Estimated by a model fitted to DFT

monoclinic HfO2, complex of a potassium-for-hafnium substitution and a tantalum-for-hafnium substitution; ML-HSE06 (remark: shallow levels aren't counted); transition level below conduction band (0/-2): 4.1 eV
4H-SiC [P63mc], Be on Si's site next to interstitial Cr; ML-HSE06; binding energy (positive if they attract) (Be_Si(-1) + Cr_i(+2) → Be_Si–Cr_i(+1)): 2.72 eV